compound, method, remark, formation energy [eV/atom]
amorphous In74Si13Hf8Sb5 oxide, ML-r2SCAN+rVV10, a learned potential made the glass, -2.13